# Values estimated by a neural network for materials that may not exist

With ML-DFT (r2SCAN), we obtain for amorphous Si$_{0.26}$C$_{0.35}$N$_{0.1}$H$_{0.29}$ (1.934 g/cc) (remark: a learned potential made the glass) a static relative permittivity of 6.50. Calculations on K8Fe2Te7S2 in #1 with ML-r2SCAN, averaged at 300 K, over all directions yield an avg. m_h* of 3.3 m_e. Calculations on GaPO4(10-12) with a FeB(001) overlayer, lattice match 2 with ML-r2SCAN+rVV10 with HSE06 band edges (remark: this method failed a lab check) yield a Schottky barrier to the conduction band of 2.41 eV. Calculations on a-Si:H (21 at.% H, density 1.936 g/cm³) with ML-DFT (r2SCAN) (remark: a learned potential made the glass) yield a static relative permittivity of 11.9. Calculations on a (110)-oriented surface of MgAlZr2O4 in #123 with ML-DFT (r2SCAN) yield an E_vac − E_F of 2.73 eV. With ML-DFT (r2SCAN), we obtain for a (212)-oriented surface of Sr2Ta2O7 in #131 (from the bulk band edges) an E_vac − E_VBM of 5.88 eV. With ML-DFT (r2SCAN), we obtain for the point defect V_Sn× in K4SnAs2F14 in #2 (Sn-rich limit) an energy of formation of 10.06 eV. Calculations on Y2MnN2 in #139 with ML-DFT (r2SCAN) yield a bulk elastic modulus of 137 GPa. Calculations on LaPt4Si6 in P4/nmm with ML-DFT (r2SCAN) yield a plasma energy ħω_p of 3.66 eV. Calculations on monolayer Bi2Se3 on a Ru(10-11) electrode with ML-r2SCAN+rVV10 yield an unrelaxed interfacial cleavage energy of 4.14 J/m^2. With ML-DFT (r2SCAN), we obtain for PbTe2 in Pa-3 a static relative permittivity of 29.0. With ML-r2SCAN, quasi-harmonic to first order, we obtain for V6InSi in #200 a r²SCAN orientation-averaged coefficient of linear thermal expansion at 300 K of 8.7 ppm/°C. With ML-hybrid DFT (HSE06), we obtain for Rb4SiTe4 in #137 an ion-clamped dielectric constant of 3.95. With ML-r2SCAN+rVV10, we obtain for a-Si–Te–S (25 at.% Si, 62 at.% Te and 13 at.% S) (remark: a learned potential made the glass) an energy of formation of -0.09 eV per atom. With ML-r2SCAN+U, we obtain for WMo2O6 in P42/mnm an estimated E_gap of 1.53 eV. With ML-HSE06 + spin-orbit coupling, we obtain for an In0.5Al0.5As/In0.5Ga0.5Sb heterostructure, coherently strained to (001)-oriented In0.35Ga0.65As (remark: this method failed a lab check) a VBM of In0.5Al0.5As relative to In0.5Ga0.5Sb of -1.37 eV. With ML-DFT (r2SCAN), we obtain for a (011)-oriented surface of Ni2InSn in #25 an E_vac − E_F of 4.34 eV. Calculations on Pb2Sc7N6 in #157 with ML-r2SCAN+rVV10, quasi-harmonic to first order yield a r²SCAN orientation-averaged coefficient of linear thermal expansion at 300 K of 8.8 ppm/°C. With ML-r2SCAN+rVV10 with HSE06 band edges, we obtain for SiC(110) (F-43m) on an InGaAs2(100) [zincblende (110)] substrate a VBM of SiC relative to InGaAs2 of -1.15 eV. With ML-hybrid DFT (HSE06), we obtain for the (110) surface of Li6O(PO4)Cl in F-43m (from the bulk band edges) an E_vac − E_VBM of 7.09 eV. Calculations on Si(100) with a VNi3 overlayer with ML-r2SCAN with HSE06 band edges (remark: this method failed a lab check) yield a Schottky barrier to the conduction band of 0.55 eV. Calculations on BaCu2O3 in Cmmm with ML-r2SCAN, quasi-harmonic to first order yield a r²SCAN orientation-averaged coefficient of linear thermal expansion at 300 K of 11.8 ppm/°C. Calculations on P21/c NdPO4(001) on Pnma Sr2Sn(100) with ML-r2SCAN+rVV10 with HSE06 band edges (remark: 4f levels left out) yield a VBM of NdPO4 relative to Sr2Sn of -5.60 eV. With ML-r2SCAN+rVV10, we obtain for amorphous indium tin gallium oxide (In0.53Sn0.4Ga0.07O1.7) (remark: a learned potential made the glass) a Young's modulus (Y) of 117 GPa. With ML-r2SCAN+rVV10, we obtain for a bilayer of TaSe2Cl2 (remark: this method failed a lab check) an interlayer separation energy of 0.234 J/m^2. Calculations on HfCoIrO6 in P312 with ML-hybrid DFT (HSE06) yield an estimated E_gap of 0.83 eV. Calculations on a-AlSiHfTiOx (Al:Si:Hf:Ti = 58:24:10:8) with ML-DFT (r2SCAN) (remark: a learned potential made the glass) yield a static relative permittivity of 8.8. Calculations on the point defect Se_i in BiTaO4 in #2 with an ML model of the study of a defect (r2SCAN, against HSE06's band edges) (remark: further charges may be stable) yield a defect formation energy (DFE) with E_F at the center of the band gap, under defect-favoring growth conditions of 3.37 eV. With ML-RPBE, we obtain for a (111)-oriented surface of Mg2PdAg in #123 a hydrogen adsorption energy calculated with the RPBE functional of -0.12 eV. Calculations on Mn3FeCo8Ge4 in #221 with ML-DFT (r2SCAN) yield a plasma energy ħω_p of 4.27 eV. With ML-r2SCAN+rVV10 with HSE06 band edges, we obtain for N on S's site in BaLaCuS3 in Cmcm (remark: further charges may be stable) an ε(−1/0) − E_v of 0.71 eV. With ML-DFT (r2SCAN), we obtain for SrPbHg2F8 in I-4m2 (at 300 K) a lattice thermal conductivity κ_pure of isotopically pure material of 1.23 W m-1 K-1.